Approximate values from a learned model for known or invented materials.

ML-r²SCAN predicts that V<sub>3</sub>NiS<sub>3</sub>N<sub>3</sub> (space group Pmn2<sub>1</sub>, No. 31) has a cohesive energy (E<sub>coh</sub>) of 5.07 eV atom⁻¹.

ML-r²SCAN predicts that CaY10Lu3PuO24 (space group Fmm2) has a cohesive energy (E<sub>coh</sub>) of 6.96 eV atom⁻¹.